Crystal, Functional, Potential step due to the interface dipole [eV]
Fe₃Al₂Si₄ (001) [Cmcm] on ZrGeO₄ (001) [I4₁/a], ML-r2SCAN+rVV10, -0.06